A fitted model's guesses for known or invented materials:

MnRu5Fe6 (Immm, No. 71) by ML-r2SCAN meta-GGA => plasma frequency 3.1 eV
two-layer PtBr4 by ML-r2SCAN+rVV10 (remark: this method failed a lab check) => work of separation 0.23 J/m²
Ni4B3/AlN(10-10) interface by ML-r2SCAN with HSE06 band edges (remark: this method failed a lab check) => electron barrier 2.6 eV
amorphous Si81P14B5 by ML-r2SCAN meta-GGA (remark: a learned potential made the glass; the modulus is about 15% above a fully relaxed glass's) => Young's modulus 94 GPa
Al2O3 with a crystalline Ta3NbN4 metal gate by ML-r2SCAN meta-GGA (remark: a learned potential made the glass; this method failed a lab check) => effective work function 5.0 eV
Al2O3 with a crystalline RuHfN2 metal gate, with 7 O/nm² at the interface by ML-r2SCAN meta-GGA (remark: a learned potential made the glass; this method failed a lab check) => effective work function 5.4 eV
ScRuN (2-1-11) surface (P3, No. 143) by ML-r2SCAN meta-GGA => surface energy 1.8 J/m2
Al4S3 (Cmc21, No. 36), temperature: 300 by ML-r2SCAN meta-GGA => mean lattice thermal conductivity with one isotope of each element at 300 K by the Boltzmann equation in r2SCAN 5 W/(m K)
monolayer α-In2Se3 (octahedral In down) on Ga(010) by ML-r2SCAN+rVV10 with HSE06 band edges (remark: this method failed a lab check) => electron barrier -0.3 eV
HfO2 with a crystalline Cr3Pt metal gate, with 2 O/nm² at the interface by ML-r2SCAN meta-GGA (remark: a learned potential made the glass) => unrelaxed work of separation 2.9 J/m²
IrP3 (iridium triphosphide) (Im-3, No. 204) by ML-r2SCAN meta-GGA => mean linear thermal expansion at 300 K 5 ppm/K
two-layer Mg3Si4O10(OH)2 by ML-r2SCAN+rVV10 (remark: this method failed a lab check) => work of separation 0.25 J/m²
Sc2Cu4Cr2B (P4/m, No. 83) by ML-r2SCAN meta-GGA => bulk modulus 115 GPa
CaFeSi4O10 (P4/ncc, No. 130) by ML-r2SCAN+U and HSE06 => static dielectric constant 6.2
ZrO2 with an AgHf metal gate by ML-r2SCAN meta-GGA (remark: a learned potential made the glass; this method failed a lab check) => effective work function 3.7 eV
amorphous Sn57Al36In7 oxide by ML-r2SCAN+rVV10 (remark: a learned potential made the glass) => density 5.7 g/cm³
Fe5Pt6Ga (0 1 1) surface (Immm, No. 71) by ML-r2SCAN meta-GGA => adsorption energy of O by r2SCAN -0.2 eV
monolayer WSi2N4/Nb(110) interface by ML-r2SCAN+rVV10 => unrelaxed work of separation 0.5 J/m²
Bi3InS6 (P21/m, No. 11), Bi on the S site, at the allowed chemical potentials that minimize its formation energy by ML-r2SCAN with HSE06 band edges (remark: further charges may be stable) => formation energy with Fermi level in mid gap 0.9 eV
Te3As4H4S3 (2 1 3) surface (P-1, No. 2) by ML-r2SCAN+rVV10 => ionization potential 5.3 eV
amorphous AsSbSe (atomic ratio As:Sb:Se = 14:21:65) by ML-r2SCAN+rVV10 (remark: a learned potential made the glass) => density 4.9 g/cm³
TeO2(SO4) (C2/m), (001) surface by ML-r2SCAN+rVV10 => surface energy 0.2 J/m2
CsLiTiS3 (Cmcm, No. 63) by ML-r2SCAN meta-GGA => electron effective mass 1.0 m_e
amorphous Si–La–O–N (31.7 at.% Si, 4.3 at.% La, 52.5 at.% O and 11.5 at.% N) by an ML model of a learned potential => density 2.9 g/cm³